Surrogate-model predictions

compound & functional & remark & work of separation [J/m²] \\
\hline
P213 CoSi(100) on Pa-3 PdAs2(100) & ML-r²SCAN+rVV10 & - & 2.41 \\
Th$_{2}$N$_{2}$Te(101)/tetragonal PbTiO$_{3}$(100) junction & ML-r²SCAN+rVV10 & - & 2.01 \\
P63/mmc Zr2InN(0001) on Pm-3m LaCd(110) & ML-r²SCAN+rVV10 & - & 2.46 \\
YZn(100)/SnSe$_{2}$(0001) junction & ML-r²SCAN+rVV10 & this method failed a lab check: work of separation & 4.33 \\
V$_{2}$AlC(0001)/Y$_{3}$TaO$_{7}$(110) junction & ML-r²SCAN+rVV10 & this method failed a lab check: work of separation & 2.61 \\
Ca(001)/C-terminated Ti$_{3}$AlC(111) interface & ML-r²SCAN+rVV10 & this method has passed no lab check, and failed one on pairs that react & 2.32 \\
PdHg(110)/Au(100) junction & ML-r²SCAN+rVV10 & - & 2.23 \\
Immm V3B4(001) on Fm-3m Th(111) & ML-r²SCAN+rVV10 & - & 3.64 \\
Ti$_{2}$AlC(0001)/BaNbO$_{3}$(110) junction & ML-r²SCAN+rVV10 & - & 2.57 \\
Ta$_{2}$AlC(0001)/CaI$_{2}$(0001) junction & ML-r²SCAN+rVV10 & this method failed a lab check: work of separation & 0.43 \\
Ge(100)/Cu$_{2}$CdSnTe$_{4}$(001) junction & ML-r²SCAN+rVV10 & - & 0.98 \\
I41md NbP(101) on Pm-3m YPt3(110) & ML-r²SCAN+rVV10 & - & 4.01 \\
Bi(01$\bar{1}$2)/Ca$_{3}$SnO(110) junction & ML-r²SCAN+rVV10 & this method failed a lab check: work of separation & 1.1 \\
Nb(110)/Nb$_{4}$N$_{5}$(100) junction & ML-r²SCAN+rVV10 & - & 3.8 \\
Fm-3m YH2(111) on Fm-3m Ir2P(110) & ML-r²SCAN+rVV10 & - & 2.75 \\
Cr$_{3}$C$_{2}$(001)/NbAs(103) junction & ML-r²SCAN+rVV10 & - & 3.36 \\
R3c BiAlO3(11-20) on Fm-3m RbI(110) & ML-r²SCAN+rVV10 & - & 0.6 \\
Au(111)/Cu$_{2}$CdSnS$_{4}$(103) junction & ML-r²SCAN+rVV10 & this method failed a lab check: work of separation & 0.89 \\
Fd-3m ZrMo2(110) on P63mc CdSe(11-20) & ML-r²SCAN+rVV10 & this method failed a lab check: work of separation & 2.03 \\
RbLuS$_{2}$(0001)/BaS$_{3}$(101) junction & ML-r²SCAN+rVV10 & - & 0.41 \\
MgGeN$_{2}$(010)/Bi$_{2}$TeO$_{6}$(010) junction & ML-r²SCAN+rVV10 & - & 2.67 \\
P42/n Hf3Ge(100) on P63/mmc Os(10-10) & ML-r²SCAN+rVV10 & - & 5.15 \\
P6/mmm LaGa2(10-11) on P63/mmc Mg(10-10) & ML-r²SCAN+rVV10 & - & 1.51 \\
cubic C(110)/CuBSe$_{2}$(110) junction & ML-r²SCAN+rVV10 & - & 1.16 \\
P63/mmc Nb2AlC(10-10) on I4/mmm Ca4Sb2O(001) & ML-r²SCAN+rVV10 & this method failed a lab check: work of separation & 1.23 \\
R-3m SmSI(0001) on R-3m RbYS2(10-11) & ML-r²SCAN+rVV10 & - & 0.21 \\
Fm-3m ScSb(100) on P6/mmm VB2(10-12) & ML-r²SCAN+rVV10 & - & 2.81 \\
AlB2-type YSi$_{2}$(10$\bar{1}$0)/RbHoS$_{2}$(11$\bar{2}$0) junction & ML-r²SCAN+rVV10 & this method failed a lab check: work of separation & 0.63 \\
Pd$_{3}$Sn(110)/Nb$_{3}$Se$_{4}$(10$\bar{1}$0) junction & ML-r²SCAN+rVV10 & - & 1.77 \\
InAs(111)A/Ca$_{2}$AsI(0001) junction & ML-r²SCAN+rVV10 & - & 0.54 \\
Al(100)/ScGe$_{2}$(021) junction & ML-r²SCAN+rVV10 & - & 1.89 \\
HfGe$_{2}$(010)/TiPtSn(110) junction & ML-r²SCAN+rVV10 & this method failed a lab check: work of separation & 2.71 \\